Machine-learning estimates, not calculations

Crystal  Method  Remark  Work of separation [J m⁻²]
L10 MnPt (110) grown on fcc Co (110)  ML-predicted r²SCAN+rVV10  -  3.99
orthorhombic ScGe2 (010) grown on β-K2SO4 (001)  ML-predicted r²SCAN+rVV10  this method failed a lab check: work of separation  0.52
hexagonal Mg (10-10) grown on orthorhombic Mo2C (010)  ML-predicted r²SCAN+rVV10  -  3.06
1:2 ordered perovskite Ba3MgNb2O9 (11-20) grown on cubic ZnSe (110)  ML-predicted r²SCAN+rVV10  -  0.8
cubic ScN (100) grown on tetragonal InGaSb2 (100) [zincblende (110)]  ML-predicted r²SCAN+rVV10  -  0.52
Pbcn V2C(010) on Fm-3m KI(110)  ML-predicted r²SCAN+rVV10  this method failed a lab check: work of separation  0.83
orthorhombic Pt2Ge3 (201) grown on bcc Mo (100)  ML-predicted r²SCAN+rVV10  -  4.04
TaN (10-11) [P-6m2] grown on cubic LaPd3 (111)  ML-predicted r²SCAN+rVV10  -  3.15
MAX-phase Ti2AlN (0001) grown on tetragonal Ta2Ni (211)  ML-predicted r²SCAN+rVV10  -  5.04
body-centered tetragonal In (001) grown on cubic InAs (100)  ML-predicted r²SCAN+rVV10  this method failed a lab check: work of separation  1.02
orthorhombic YSi (001) grown on monoclinic ZrO2 (110)  ML-predicted r²SCAN+rVV10  this method failed a lab check: work of separation  1.27
Cmc21 BaZnF4(110) on Fd-3m C(111)  ML-predicted r²SCAN+rVV10  -  1.2
rock-salt ThP (100) grown on tetragonal SnO2 (110)  ML-predicted r²SCAN+rVV10  this method failed a lab check: work of separation  2.07
hexagonal Re (10-11) grown on trigonal Sb2Te (0001)  ML-predicted r²SCAN+rVV10  -  2.25
L10 NbIr (100) grown on face-centered cubic Ag (100)  ML-predicted r²SCAN+rVV10  -  3.15
rutile IrO2 (110) grown on tetragonal BiOI (001)  ML-predicted r²SCAN+rVV10  this method failed a lab check: work of separation  0.57